Estimated by a model fitted to DFT

Q: What does ML-HSE give for a Ti_{Hf}-Nb_{Hf} pair in o-HfO2 (Pca21, No. 29)?
A: The pairing energy (Nb_{Hf}^-1 + Ti_{Hf}^-2 -> (Nb_{Hf}-Ti_{Hf})^-3, energy cost of separating the pair) is -0.17 eV.